ML-r2SCAN meta-GGA predicts that V3MoRh2O2 [#2] has a bulk modulus of 220 GPa.

ML-r2SCAN+U gives TiGeVO6 [#33] a bulk modulus of 242 GPa.

ML-r2SCAN+U predicts that MgV4CoSiO10 [#72] has a predicted band gap of 0.81 eV.

ML-r2SCAN+rVV10 gives SbSn2Te3 [#71] a bulk modulus of 47.8 GPa.